Neural-network predictions for materials that may not exist:

amorphous In34Hf34Zn32 oxide by ML-r2SCAN+rVV10 (remark: a learned potential made the glass) -> formation energy -2.48 eV/atom
solid solution of beryllium in aluminum at a temperature of 550 K by ML-r2SCAN meta-GGA -> free energy of segregation to grain boundaries -0.38 eV
triclinic C34H30O8 in P-1, triclinic by ML-r2SCAN+rVV10 -> formation energy -0.22 eV/atom
Bi(0001) on LaInO3(010) (orthorhombic perovskite structure) by ML-r2SCAN+rVV10 with HSE06 band edges -> electron barrier 1.57 eV
RhSn2 on c-BN(110) by ML-r2SCAN with HSE06 band edges (remark: this method failed a lab check) -> electron barrier 2.36 eV
rhombohedral Bi12SnO19 in R3, rhombohedral by ML-HSE06 hybrid DFT -> predicted band gap 2.66 eV
TiN(001) on PbO(001) (litharge structure) by ML-r2SCAN+rVV10 with HSE06 band edges -> electron barrier 0.05 eV
SrCePPt3 in P4/mmm by ML-r2SCAN meta-GGA -> predicted band gap 0.00 eV